Calculated results with some random noise added

When Mg on Ti's site next to a vacancy of Sr in tetragonal SrTiO3 (I4/mcm) is calculated with approximate HSE (remark: sensitive to the host's soft mode; the perfect host can distort, which the reference lacks; Mg_Ti–v_Sr(-4) may not be converged), the binding energy Eb ((Mg_Ti-V_Sr)^4- formed from Mg_Ti^2- + V_Sr^2-, positive = bound) is -0.06 eV.

We ran approximate HSE on a Sc–N defect pair (Sc_Al–N_i) in wurtzite aluminum nitride (P63mc, no. 186) and found that its binding energy Eb ((Sc_Al-N_i)^0 formed from Sc_Al^0 + N_i^0, positive = bound) is 0.57 eV.

When a C–C defect pair (CB–CB) in hexagonal boron nitride is calculated with approximate HSE, the binding energy Eb ((C_B-C_B)^0 formed from C_B^0 + C_B^0, positive = bound) is 0.14 eV.

When Hf on Si's site next to a vacancy of O in α-quartz SiO2 (P3221) is calculated with approximate HSE, the binding energy Eb ((Hf_Si-V_O)^- formed from Hf_Si^0 + V_O^-, positive = bound) is 0.53 eV.

When an As–vacancy defect pair (AsGa–VGa) in cubic gallium(III) arsenide is calculated with approximate HSE (remark: As_Ga–v_Ga can rearrange into a lower defect; v_Ga can rearrange into a lower defect), the binding energy Eb ((As_Ga-V_Ga)^- formed from As_Ga^+ + V_Ga^2-, positive = bound) is 1.67 eV.

We ran approximate HSE on C on Si's site next to Hf on Si's site in β-Si3N4 (P63/m) and found that its binding energy Eb ((C_Si-Hf_Si)^+ formed from C_Si^+ + Hf_Si^0, positive = bound) is 1.31 eV.

When a C–Si defect pair (CO–SiHf) in ferroelectric orthorhombic hafnia is calculated with approximate HSE, the binding energy Eb (Fermi level in the middle of the gap, positive = bound) is 2.4 eV.

We ran approximate HSE on a Bi–In defect pair (BiSi–InSi) in diamond cubic silicon (Fd-3m, no. 227) and found that its binding energy Eb (Fermi level at the conduction band minimum, positive = bound) is 0.67 eV.

When an oxygen divacancy (VO–VO) in IGZO (InGaZnO4) (P2/m, no. 10) (ordered arrangement of the alloy atoms) is calculated with approximate HSE, the binding energy Eb ((V_O-V_O)^0 formed from V_O^0 + V_O^0, positive = bound) is 0.41 eV.

When a Hf–N defect pair (HfIn–NO) in bixbyite indium(III) oxide (Ia-3, no. 206) is calculated with approximate HSE, the binding energy Eb ((Hf_In-N_O)^2+ formed from Hf_In^+ + N_O^+, positive = bound) is 0.2 eV.

When a Ga–N defect pair (GaHf–NO) in HZO (HfZrO4) (Pc, no. 7) (ordered arrangement of the alloy atoms) is calculated with approximate HSE, the binding energy Eb ((Ga_Hf-N_O)^3+ formed from Ga_Hf^- + N_O^4+, positive = bound) is 2.4 eV.

When a P–Be defect pair (P_N–Be_i) in α-gallium(III) nitride is calculated with approximate HSE (remark: the host may rearrange around P_N–Be_i(0)), the binding energy Eb (neutral defects, positive = bound) is 0.28 eV.

We ran approximate HSE on a Cl–vacancy defect pair (ClS–VMo) in 2H-molybdenum disulphide and found that its binding energy Eb ((Cl_S-V_Mo)^2- formed from Cl_S^0 + V_Mo^2-, positive = bound) is 2.31 eV.

We ran approximate HSE on Ag on Cd's site next to Na on Cd's site in zinc-blende CdTe (F-43m) and found that its binding energy Eb ((Ag_Cd-Na_Cd)^0 formed from Ag_Cd^0 + Na_Cd^- + h⁺, positive = bound) is 0.43 eV.

When an Al–Mg defect pair (AlZr–MgZr) in m-zirconium dioxide is calculated with approximate HSE, the binding energy Eb (Fermi level at the conduction band minimum, positive = bound) is -0.24 eV.

When a N–vacancy defect pair (NC–VSi) in 3C-silicon carbide is calculated with approximate HSE (remark: v_Si can rearrange into a lower defect), the binding energy Eb ((N_C-V_Si)^- formed from N_C^+ + V_Si^- + e⁻, positive = bound) is 2.7 eV.

When an Al–O defect pair (AlC–OC) in carbon (C) (Fd-3m, no. 227) is calculated with approximate HSE, the binding energy Eb (Fermi level in the middle of the gap, positive = bound) is 4.28 eV.

We ran approximate HSE on a Ga–Zn defect pair (GaAl–ZnAl) in sapphire (aluminum oxide) and found that its binding energy Eb ((Ga_Al-Zn_Al)^+ formed from Ga_Al^0 + Zn_Al^+, positive = bound) is -0.06 eV.

We ran approximate HSE on a Se–vacancy defect pair (SeP–VIn) in zinc blende indium(III) phosphide (remark: Se_P–v_In can rearrange into a lower defect; v_In can rearrange into a lower defect) and found that its binding energy Eb ((Se_P-V_In)^- formed from Se_P^+ + V_In^2-, positive = bound) is 1.33 eV.

When Si on Ge's site next to interstitial Li in diamond-cubic Ge (Fd-3m) is calculated with approximate HSE, the binding energy Eb ((Si_Ge-Li_i)^+ formed from Si_Ge^0 + Li_i^+, positive = bound) is -0.04 eV.

We ran approximate HSE on a vacancy of Y next to interstitial H in cubic Y2O3 (Ia-3) (remark: the host may rearrange around v_Y–H_i(+2); the host may rearrange around v_Y(+2); a lower state of v_Y(+2) may be missing) and found that its binding energy Eb (Fermi level at the host's own trapped hole's level, positive = bound) is 0.36 eV.

We ran approximate HSE on a P–vacancy defect pair (PSe–VW) in 2H-tungsten diselenide (P63/mmc, no. 194) (remark: P_Se–v_W(+1) can rearrange into a lower defect; P_Se–v_W can rearrange into a lower defect) and found that its binding energy Eb ((P_Se-V_W)^+ formed from P_Se^0 + V_W^0 + h⁺, positive = bound) is 0.36 eV.

When a F–Ga defect pair (FO–GaMg) in magnesia (MgO) (Fm-3m, no. 225) is calculated with approximate HSE, the binding energy Eb (Fermi level at the conduction band minimum, positive = bound) is 1.6 eV.

When Si on Zn's site next to Si on Zn's site in wurtzite ZnO (P63mc) is calculated with approximate HSE (remark: Si_Zn–Si_Zn(+4) may not be converged), the binding energy Eb (Fermi level at the conduction band minimum, positive = bound) is -2.13 eV.

We ran approximate HSE on an Al–vacancy defect pair (AlZn–VZn) in zinc blende ZnS (F-43m, no. 216) and found that its binding energy Eb (neutral defects, positive = bound) is 2.49 eV.

When a Si–vacancy defect pair (SiLa–VO) in hexagonal lanthana is calculated with approximate HSE, the binding energy Eb ((Si_La-V_O)^- formed from Si_La^- + V_O^0, positive = bound) is 0.35 eV.

When As on Ge's site next to F on O's site in rutile GeO2 (P42/mnm) is calculated with approximate HSE, the binding energy Eb ((As_Ge-F_O)^0 formed from As_Ge^- + F_O^+, positive = bound) is 0.79 eV.

When a F–vacancy defect pair (FO–VO) in wurtzite beryllia is calculated with approximate HSE, the binding energy Eb ((F_O-V_O)^- formed from F_O^- + V_O^0, positive = bound) is 1.01 eV.

We ran approximate HSE on C on Si's site next to a vacancy of Si in zinc-blende SiGe (F-43m) (an ordered alloy) (remark: C_Si–v_Si can rearrange into a lower defect; C_Si(0) can rearrange into a lower defect) and found that its binding energy Eb (Fermi level at the valence band maximum, positive = bound) is 0.08 eV.

When N on O's site next to N on O's site in Si2N2O (Cmc21) is calculated with approximate HSE, the binding energy Eb ((N_O-N_O)^2+ formed from N_O^+ + N_O^+, positive = bound) is 2.08 eV.

We ran approximate HSE on an Y–Y defect pair (YCa–YCa) in α-calcium fluoride and found that its binding energy Eb ((Y_Ca-Y_Ca)^2+ formed from Y_Ca^+ + Y_Ca^+, positive = bound) is -0.34 eV.

When a Si–Te defect pair (SiGa–TeP) in zinc blende gallium(III) phosphide is calculated with approximate HSE, the binding energy Eb ((Si_Ga-Te_P)^2+ formed from Si_Ga^+ + Te_P^+, positive = bound) is -0.63 eV.